Properties predicted by machine learning for possibly hypothetical materials:

Within ML-r²SCAN, Ba₅TbSi₃RuN in I4/mmm is found to have a formation energy of -0.6 eV per atom. InFrH in R3̄m was studied in ML-r2SCAN+rVV10, where its formation energy equals -0.2 eV per atom.